{"compound": "ScPtIn4", "space_group": "Cmcm", "method": "ML-DFT-r2SCAN", "Poisson's ratio (μ)": 0.342}